Estimates, from a fitted model

Table. ML-estimated direct band gap [eV].
BaBe$_{2}$Bi$_{2}$ is 0.57
Cs$_{2}$LuGaMgSe$_{5}$ is 2.92
Ge$_{0.96}$Sn$_{0.04}$O (No. 62) is 2.77
Ca$_{3}$WN$_{4}$ is 3.52
Fe$_{2}$Mg$_{2}$Te$_{7}$ is 0.43
Ba2YTaTe6 is 0.43
CsNaO is 3.44
BaYRbTe$_{3}$ is 2.18
TbLuO3 is 6.04
Mg2Ti2SnSe8 is 1.09
SiTe3As is 1.05
Al$_{3.95}$Ni$_{0.05}$SiC$_{4}$ (No. 186) is 2.97
In$_{2}$NiTe$_{4}$ is 0.77
BaRbInSe$_{3}$ is 2.90
BaLi$_{2}$SiS$_{4}$ is 3.99
Ni$_{0.86}$Cr$_{0.14}$WO$_{4}$ is 2.76
Cu6Ge3S14SeZn6 is 2.34
NaSbI4 is 2.15
CaSe0.98S0.02 is 4.60
Fe$_{2}$S$_{4}$Yb is 0.84
Ba$_{0.5}$La$_{0.001}$SnO$_{3.499}$ is 4.10
Al$_{1.02}$In$_{1.96}$Ga$_{1.02}$As$_{0.8}$P$_{3.2}$ is 2.17
Zr(CoO$_{2}$)$_{2}$ is 2.74